Formula & Space group & Method & Onset of direct absorption at 1 per μm [eV] \\
\hline
C₁₄H₆Rb₂O₁₈Tb₂ & P1̄ & ML-r2SCAN+rVV10 shifted to the HSE06 gap & 4.62 \\